sodium copper bromide (Na$_{2}$CuBr$_{4}$) in C2/m, monoclinic; ML-r2SCAN+U shifted to the HSE06 gap; direct optical absorption onset E$_{onset}$ at 1 μm⁻¹ 2.37 eV
cobalt nickel palladium chloride (CoNi$_{3}$Pd$_{3}$Cl$_{15}$) in Pc, monoclinic; ML-r2SCAN+U+rVV10 shifted to the HSE06 gap; direct optical absorption onset E$_{onset}$ at 1 μm⁻¹ 2.22 eV
Sr$_{3}$Te$_{2}$Br$_{2}$ in R-3m, rhombohedral; ML-r2SCAN+rVV10 shifted to the HSE06 gap; direct optical absorption onset E$_{onset}$ at 1 μm⁻¹ 3.70 eV
NdNb4As3O16 in Cmce; ML-r2SCAN+U shifted to the HSE06 gap; direct optical absorption onset E$_{onset}$ at 1 μm⁻¹ 3.69 eV
lithium bismuth selenide (Li$_{3}$BiSe$_{3}$) in R3c, rhombohedral; ML-r2SCAN shifted to the HSE06 gap + SOC; direct optical absorption onset E$_{onset}$ at 1 μm⁻¹ 2.12 eV
tantalum tungsten molybdenum oxide (Ta$_{2}$WMo$_{2}$O$_{14}$) in P1, triclinic; ML-r2SCAN+rVV10 shifted to the HSE06 gap; direct optical absorption onset E$_{onset}$ at 1 μm⁻¹ 3.96 eV
Ca2VSi2P3O16 in P-1; ML-r2SCAN shifted to the HSE06 gap; direct optical absorption onset E$_{onset}$ at 1 μm⁻¹ 3.25 eV
Mg$_{2}$Mn$_{3}$Mo$_{3}$Se$_{3}$O$_{12}$ in P-1, triclinic; ML-r2SCAN+U shifted to the HSE06 gap; direct optical absorption onset E$_{onset}$ at 1 μm⁻¹ 1.69 eV
Th2TaSbN6 in Fmm2; ML-r2SCAN shifted to the HSE06 gap; direct optical absorption onset E$_{onset}$ at 1 μm⁻¹ 2.57 eV
K$_{3}$Cr$_{4}$O$_{12}$(PO$_{4}$) in Cc, monoclinic; ML-r2SCAN shifted to the HSE06 gap; direct optical absorption onset E$_{onset}$ at 1 μm⁻¹ 4.08 eV
Mg$_{4}$B$_{6}$O$_{12}$Se in I-43m, cubic; ML-r2SCAN shifted to the HSE06 gap; direct optical absorption onset E$_{onset}$ at 1 μm⁻¹ 6.84 eV
sodium bismuth thallium sulfide (Na$_{3}$Bi$_{2}$TlS$_{6}$) in C2/m, monoclinic; ML-r2SCAN shifted to the HSE06 gap + SOC; direct optical absorption onset E$_{onset}$ at 1 μm⁻¹ 1.77 eV
ordered MgTe$_{0.75}$S$_{0.25}$ in P3m1, trigonal; ML-r2SCAN+rVV10 shifted to the HSE06 gap; direct optical absorption onset E$_{onset}$ at 1 μm⁻¹ 3.12 eV
CsAgFeBr4 in P21/m; ML-r2SCAN+U+rVV10 shifted to the HSE06 gap; direct optical absorption onset E$_{onset}$ at 1 μm⁻¹ 3.60 eV
silver protactinium oxide (AgPa$_{3}$O$_{8}$) in P-3m1, trigonal; ML-r2SCAN shifted to the HSE06 gap; direct optical absorption onset E$_{onset}$ at 1 μm⁻¹ 3.85 eV
UHF$_{6}$ in P-1, triclinic; ML-r2SCAN+rVV10 shifted to the HSE06 gap; direct optical absorption onset E$_{onset}$ at 1 μm⁻¹ 4.99 eV
zinc nickel titanium oxide (ZnNiTi$_{2}$O$_{6}$) in R3, rhombohedral; ML-r2SCAN+U shifted to the HSE06 gap; direct optical absorption onset E$_{onset}$ at 1 μm⁻¹ 4.49 eV
lead chromium tin sulfide (Pb$_{3}$Cr$_{2}$Sn$_{3}$S$_{12}$) in Pmc2$_{1}$, orthorhombic; ML-r2SCAN shifted to the HSE06 gap; direct optical absorption onset E$_{onset}$ at 1 μm⁻¹ 1.57 eV
O2C2Se3 in P-1; ML-r2SCAN+rVV10 shifted to the HSE06 gap; direct optical absorption onset E$_{onset}$ at 1 μm⁻¹ 2.44 eV
K3Br2F in P-3m1; ML-r2SCAN+rVV10 shifted to the HSE06 gap; direct optical absorption onset E$_{onset}$ at 1 μm⁻¹ 5.77 eV
sodium strontium hafnium sulfide (Na$_{2}$Sr$_{3}$HfS$_{6}$) in C2/m, monoclinic; ML-r2SCAN+rVV10 shifted to the HSE06 gap; direct optical absorption onset E$_{onset}$ at 1 μm⁻¹ 3.56 eV
RbAc$_{2}$Lu$_{2}$SiS$_{10}$ in P2$_{1}$/c, monoclinic; ML-r2SCAN+rVV10 shifted to the HSE06 gap; direct optical absorption onset E$_{onset}$ at 1 μm⁻¹ 2.29 eV
sodium manganese selenide (Na$_{2}$MnSe$_{2}$) in Ibam, orthorhombic; ML-r2SCAN+rVV10 shifted to the HSE06 gap; direct optical absorption onset E$_{onset}$ at 1 μm⁻¹ 3.27 eV